1. Sr3Ga2Si3(011) slab in Cmcm, no. 63: ML-RPBE E_ads(O) from RPBE -1.53 eV
2. Y5SnSe4 in I4/m: ML-r2SCAN+rVV10 rigidity modulus 44.3 GPa
3. Zn3BeSe4 in P-43m, no. 215, vacant zinc site, defect formation energy minimized over growth conditions: ML-r2SCAN with HSE06 band edges (remark: further charges may be stable) formation energy with the Fermi level at midgap 0.54 eV
4. BiGa3Nb12O36 in Cm, Ga and Nb on each other's sites, charge: 0: ML-r2SCAN+U defect formation energy E_form of a closely spaced antisite pair 0.38 eV
5. TmSc3Zn2 in Pmc2_1, no. 26: ML-r2SCAN rigidity modulus 38.5 GPa
6. a-ZnO-In2O3-SiO2 (23.5 mol% In2O3 and 23.5 mol% SiO2, balance ZnO): ML-r2SCAN+rVV10 (remark: a learned potential made the glass) mass density ρ_m 5.49 g cm⁻³
7. BiV2Se4Cs2 in P3m1, no. 156: ML-r2SCAN+rVV10 free-carrier plasma frequency 1.34 eV
8. Mo2N/Si(110) Schottky junction, with segregated Sb: ML-r2SCAN interface energy E_int 1.01 J m-2